the Ga9Ir3Y2(010) surface (Cmcm, No. 63) was studied in ML-r2SCAN, where its WF equals 3.81 eV. Within ML-r2SCAN, a neutral vacancy on the magnesium sublattice in MgV3 (Pm-3m, No. 221) (μ_Mg at the Mg-rich limit) is found to have an E_f of 1.73 eV. technetium in aluminum at 850 K was studied in ML-r2SCAN, where its Gibbs energy of GB segregation equals -0.27 eV. Within ML-r2SCAN+U, GaMgMoO6 (P4_2nm, No. 102) is found to have an effective mass of holes of 2.62 mₑ. Be6Br21Cs4InSn (P2_1, No. 4) was studied in ML-HSE06, where its estimated band gap equals 4.32 eV. Within ML-r2SCAN, the AgAuPd2(01-12) surface (R3m, No. 160) is found to have an OOH adsorption energy using the regularized-restored SCAN (r²SCAN) functional of 3.97 eV. the LiNH3I bilayer was studied in ML-r2SCAN+rVV10 (remark: this method failed a lab check), where its work of separation W_sep equals 0.272 J m⁻². the La8SSn5(101) surface (I-4, No. 82) was studied in ML-r2SCAN+rVV10, where its γ_surf equals 1.01 J m⁻².